{"formula": "Al5CaS8", "sg": "F-43m, no. 216", "xc": "ML-r2SCAN+rVV10", "bulk modulus K [GPa]": 84}